Estimates from a network trained on simulations for possibly hypothetical materials (not simulated directly).

Compound & Functional & Remark & W_sep [J m-2] \\
\hline
AgMg(110) on top of LiF(001) (rock salt structure) & ML-r2SCAN+rVV10 & this method failed a lab check & 0.29 \\
Be(0001) on top of Pd2Si(11−21) (Fe2P structure) & ML-r2SCAN+rVV10 & this method failed a lab check & 2.93 \\
Os(0001) on top of SrO(110) (rock salt structure) & ML-r2SCAN+rVV10 & this method failed a lab check & 1.42 \\
NiAl(110) on top of LaOBr(001) (matlockite structure) & ML-r2SCAN+rVV10 & this method failed a lab check & 0.23 \\
Pb(001) on top of Mo-terminated MoB2(0001) (rhombohedral MoB2 structure) & ML-r2SCAN+rVV10 & this method failed a lab check & 2.53 \\
Ni(111) on top of HfC(110) (rock salt structure) & ML-r2SCAN+rVV10 & this method failed a lab check & 4.59 \\
Ir(111) on Si-ended La2SiO5(010) (X1 oxyorthosilicate structure) & ML-r2SCAN+rVV10 & this method failed a lab check & 1.05 \\
Ag(111) on top of SrMoO4(001) (scheelite structure) & ML-r2SCAN+rVV10 & this method failed a lab check & 0.50 \\
Mg(0001) on top of GeO2(110) (rutile structure) & ML-r2SCAN+rVV10 & this method failed a lab check & 2.18 \\
Cr(110) on top of IrO2(110) (rutile structure) & ML-r2SCAN+rVV10 & this method failed a lab check & 4.09 \\
Zn(0001) on top of S-terminated Ti2SC(0001) (211 MAX structure) & ML-r2SCAN+rVV10 & this method failed a lab check & 1.09 \\
Nb(110) on top of AlPO4(10−12) (berlinite structure) & ML-r2SCAN+rVV10 & this method failed a lab check & 1.41 \\